A fitted model's guesses (not simulated directly).

Calculations on Ba3Ga2O5Cl2 in #19 with ML-r2SCAN yield an effective mass (holes) of 14.9 m0. With ML-r2SCAN+rVV10, we obtain for CsVH2Cl8 in #12 an effective mass (holes) of 2.53 m0. Calculations on B3S3Cl3 in #14 with ML-r2SCAN+rVV10 yield an effective mass (holes) of 3.3 m0. With ML-r2SCAN, averaged at 300 K, over all directions, we obtain for KCaF3 in Pm-3m an average hole effective mass of 4.3 m0. Calculations on AlRhCl6 in C2 with ML-r2SCAN+rVV10 yield an effective mass (holes) of 2.96 m0. Calculations on KSn3Br6 (potassium tin bromide) in #14 with ML-r2SCAN+rVV10 yield an effective mass (holes) of 2.14 m0. With ML-r2SCAN, we obtain for CaMg2(AsO4)2 in #2 an effective mass (holes) of 7.6 m0. With ML-r2SCAN, we obtain for BaPtTeO6 in #149 an effective mass (holes) of 5.4 m0. Calculations on Ga4Sb3P in I-42m with ML-r2SCAN+rVV10 yield an effective mass (holes) of 0.286 m0. With ML-r2SCAN, we obtain for Na5SnAs3 (sodium tin arsenide) in #14 an effective mass (holes) of 1.10 m0. Calculations on LiBa2GaSe4 (lithium barium gallium selenide) in #11 with ML-r2SCAN+rVV10 yield an effective mass (holes) of 0.71 m0. Calculations on MnAlB3O7 in #67 with ML-r2SCAN+U yield an effective mass (holes) of 8.9 m0. With ML-r2SCAN+rVV10, we obtain for C22H22CoSe4O6 in #2 an effective mass (holes) of 13.4 m0. With ML-r2SCAN+rVV10, we obtain for C11H15N3O7 in P-1 an effective mass (holes) of 12.2 m0. Calculations on Ba3Y4O9 (barium yttrium oxide) in #155 with ML-r2SCAN yield an effective mass (holes) of 3.4 m0. Calculations on C13Br9AlRhCl6N in #2 with ML-r2SCAN+rVV10 yield an effective mass (holes) of 8.7 m0.